crystal; theory; remark; electron barrier [eV]
HfIr3 contact to GaAs(100); ML-r2SCAN with HSE06 band edges; this method failed a lab check; 0.56
AgZn contact to GaAs(100); ML-r2SCAN with HSE06 band edges; this method failed a lab check; 0.79
Ag3In contact to 4H-SiC(0001); ML-r2SCAN with HSE06 band edges; this method failed a lab check; 1.47
HfOs contact to β-Ga2O3(-201); ML-r2SCAN with HSE06 band edges; this method failed a lab check; -0.23
AgZn contact to β-Ga2O3(-201); ML-r2SCAN with HSE06 band edges; this method failed a lab check; 0.45
RuZn3 contact to AlGaSb2(001); ML-r2SCAN with HSE06 band edges; this method failed a lab check; 0.45
NiGa on 4H-SiC(0001); ML-r2SCAN with HSE06 band edges; this method failed a lab check; 1.36
ScCu on β-Ga2O3(001); ML-r2SCAN with HSE06 band edges; this method failed a lab check; -0.10
Au2Bi on Ge(001); ML-r2SCAN with HSE06 band edges; this method failed a lab check; 0.63
LaSn3 contact to O-terminated diamond(100); ML-r2SCAN with HSE06 band edges; this method failed a lab check; 4.02
IrGa contact to GaAs(110); ML-r2SCAN with HSE06 band edges; this method failed a lab check; 0.64
AuZn on InAlAs2(001); ML-r2SCAN with HSE06 band edges; this method failed a lab check; 0.72
Pt2Si contact to 6H-SiC(0001); ML-r2SCAN with HSE06 band edges; this method failed a lab check; 1.54
Au3Cu contact to CdTe(001); ML-r2SCAN with HSE06 band edges; this method failed a lab check; 0.40
PtSb contact to O-terminated diamond(110); ML-r2SCAN with HSE06 band edges; this method failed a lab check; 3.59
NbAu2 on Si(111); ML-r2SCAN with HSE06 band edges; this method failed a lab check; 0.55
Zn contact to SiGe(100); ML-r2SCAN with HSE06 band edges; this method failed a lab check; 0.77
LaH2 on AlN(000-1); ML-r2SCAN with HSE06 band edges; this method failed a lab check; 2.71
NiB contact to Ga2AsSb(001); ML-r2SCAN with HSE06 band edges; this method failed a lab check; 0.14
YZn on 3C-SiC(001); ML-r2SCAN with HSE06 band edges; this method failed a lab check; 0.40
Ti5Si3 contact to ZnO(000-1); ML-r2SCAN with HSE06 band edges; this method failed a lab check; 0.14
ScPd3 contact to diamond(110); ML-r2SCAN with HSE06 band edges; this method failed a lab check; 4.18
Ni3Sb contact to Ge(100); ML-r2SCAN with HSE06 band edges; this method failed a lab check; 0.61
Mo8P5 contact to c-BN(110); ML-r2SCAN with HSE06 band edges; this method failed a lab check; 3.01